ML-r2SCAN gives SrMo2O5 in P2/m a vm of 3.92 km/s. ML-r2SCAN predicts that NaGdCaWO6 in P21 has a T_ord (mean field) of 1.84 K. ML-HSE06 gives a MgBiSbTeO8(001) slab in C2 (from the bulk band edges) an E_vac − E_CBM of 2.67 eV. ML-r2SCAN predicts that amorphous Fe73La22B5 (remark: a learned potential made the glass) has a mean coordination of 11.5. ML-r2SCAN+rVV10 predicts that Ba4La13V3Fe3Se10 in P21/m has a Debye temperature from the first moment of the phonon density of states of 223 K. ML-r2SCAN gives Pt8Fe4Sn in I4/mmm a mass-specific isochoric heat capacity at 298 K of 0.164 J/(g K). ML-r2SCAN with HSE06 band edges predicts that the ZnO (10-10)–YPb2 interface (remark: this method failed a lab check) has a hole barrier height of 2.81 eV. ML-r2SCAN predicts that Ba2LaSbO6 in P21/c has a Young's modulus of 137 GPa.